Task: estimate the ML-DFT (r2SCAN) result for Ni₂Sn (11-21) (P-62m, no. 189).
Answer: adsorption energy of F by r2SCAN -0.5 eV

Q: What does ML-DFT (r2SCAN) give for SrEuO₂ (R-3m, no. 166)?
A: The predicted band gap is 0.0 eV.